YZr3C4 (P63/mmc), (10-12) surface by ML-r²SCAN -> work function 3.3 eV
RbSmGeSe4 (P21), neutral Rb vacancy, Rb-rich by ML-r²SCAN -> E_form 4.0 eV
hexagonal NbPd3(0001) surface (P63/mmc) by an ML model of the study of adsorption in HSE06 (starting from r2SCAN's structures) -> adsorption energy E_ads of CO calculated with the HSE06 hybrid functional -1.3 eV
trigonal LiCaOsF6 (P-31c) by ML-r2SCAN+U -> average electron effective mass 38 mₑ
monoclinic C10H8Br2CdCl2N2 (P21/c) by ML-r2SCAN+rVV10 -> rigidity modulus 6 GPa
NaBa2ReN4 (P21/m), Ca on Na's site by ML-r2SCAN with HSE06 band edges (remark: further charges may be stable) -> (+/0) CTL above the VBM 2.9 eV
Al3Sr/HfO2 stack by ML-r²SCAN (remark: a learned potential made the glass) -> unrelaxed work of adhesion 1.9 J m-2
two-layer TeO2 by ML-r2SCAN+rVV10 (remark: this method failed a lab check) -> W_sep 0.45 J m-2
Sr0.5Pb0.5SnO3/CaHfO3 on CaHfO3(001) by an ML model of a dielectric-dependent hybrid with spin–orbit coupling (remark: this method failed a lab check) -> conduction band discontinuity ΔEc (positive if higher in CaHfO3) 2.5 eV
orthorhombic Li5Sc9Tl6I20 (Cmmm) by ML-r²SCAN -> resistivity ρ at 300 K 125 uOhm cm
PbSnO3/PbZrO3 on Ba0.5Sr0.5HfO3(001) by an ML model of a dielectric-dependent hybrid with spin–orbit coupling (remark: this method failed a lab check) -> conduction band discontinuity ΔEc (positive if higher in PbZrO3) 0.8 eV
monoclinic SnW2S8 (P2/c) by ML-r²SCAN (remark: without LO-TO splitting) -> maximum zone-center phonon frequency (no LO-TO splitting) 503 1/cm